Estimates for ideal, clean interfaces

Ca (111) on V-terminated VB₂ (0001); ML-predicted r2SCAN+rVV10 (remark: this method has passed no lab check, and failed one on pairs that react); work of separation 2.13 J m-2